The (001) surface of BaNb2O6 in Cm (from the bulk band edges) was studied in ML-r2SCAN, where its ionization potential equals 5.62 eV.